## SrPd6As2 (P4/mmm)
ML-DFT (r2SCAN) results
average speed of sound: 2.11 km/s

## CaInPt4 (F-43m)
ML-DFT (r2SCAN) results
average speed of sound: 2.26 km/s

## SrMg23Be6Se30 (P1)
ML-HSEsol results
predicted band-gap energy (incl. SOC): 3.51 eV

## LaCu3O2(GeO3)2Br (C2/c)
ML-DFT (r2SCAN) results
energy separation to the next valence band of the same spin: 0.005 eV